Surrogate-model predictions

We ran surrogate r²SCAN+rVV10 on Cu(001) on Al-ended Ti3AlC2(0001) (312 MAX structure) (remark: this method has passed no lab check, and failed one on pairs that react) and found that its reversible work per unit area to separate the interface into two free surfaces is 3.37 J/m^2. We ran surrogate r²SCAN+rVV10 on the Al$_3$Sc(111)/Si-ended FeSi-structured CoSi(111) interface (remark: this method has passed no lab check, and failed one on pairs that react) and found that its reversible work per unit area to separate the interface into two free surfaces is 3.27 J/m^2.